Machine-learning estimates for materials that may not exist.

Hf3ZrB2C3 in Imm2
functional: ML-r²SCAN
intrinsic resistivity at 300 K: 15.1 μΩ-cm

Zr2Ge3 in Fmmm
functional: ML-r²SCAN
intrinsic resistivity at 300 K: 41.1 μΩ-cm

LaGe5IrOs2 in Pmmn
functional: ML-r²SCAN
intrinsic resistivity at 300 K: 68 μΩ-cm

La3CuAg2 in P4/mmm
functional: ML-r²SCAN
intrinsic resistivity at 300 K: 36.4 μΩ-cm

Mn9Fe3Ni3Pt2 in C2/m
functional: ML-r²SCAN
intrinsic resistivity at 300 K: 39.7 μΩ-cm

Ba2AgAuSb2 in P-6m2
functional: ML-r²SCAN
intrinsic resistivity at 300 K: 65 μΩ-cm

SrIn in Pnma
functional: ML-r²SCAN
intrinsic resistivity at 300 K: 57 μΩ-cm

NiPdAuZn in F-43m
functional: ML-r²SCAN
intrinsic resistivity at 300 K: 6.5 μΩ-cm

Y3MnN in Cm
functional: ML-PBEsol
intrinsic resistivity at 300 K: 195 μΩ-cm

MnMo3 in P2/m
functional: ML-r²SCAN
intrinsic resistivity at 300 K: 27.9 μΩ-cm

BaLaPr12Zn10Si in Amm2
functional: ML-r²SCAN
intrinsic resistivity at 300 K: 204 μΩ-cm

Mg2TiPd2Pt in C2
functional: ML-r²SCAN
intrinsic resistivity at 300 K: 30.9 μΩ-cm

Y2PdGe3 in Fmmm
functional: ML-r²SCAN
intrinsic resistivity at 300 K: 48 μΩ-cm

Mo5Re24 in I-43m
functional: ML-r²SCAN
intrinsic resistivity at 300 K: 200 μΩ-cm

TaNi4P2 in P42/mnm
functional: ML-r²SCAN
intrinsic resistivity at 300 K: 54 μΩ-cm

BaLa2YRu in P4/mmm
functional: ML-PBEsol
intrinsic resistivity at 300 K: 76 μΩ-cm